ML estimates (not simulated directly)

* Ni2O20STi8 (Cm): ML-r2SCAN+U and HSE06 total (electronic + ionic) dielectric constant 28.1